Values estimated by a neural network for possibly hypothetical materials (not calculations):

Compound  Space group  Method  Effective mass of a hole (m*_h) [m_0]
ZrOTe  P4/nmm  ML-DFT (r2SCAN)  0.5